Neural-network predictions (not calculations):

Task: estimate the ML-r2SCAN with HSE06's shift result for amorphous Mo87La8Nb5 oxide (remark: a learned potential made the glass; this method failed a lab check).
Answer: predicted Eg (Tauc) 3.98 eV

Task: estimate the ML-r2SCAN with HSE06's shift result for melt-quenched amorphous Ge0.87Ba0.08Zn0.05Ox (remark: a learned potential made the glass; this method failed a lab check).
Answer: predicted Eg (Tauc) 4.44 eV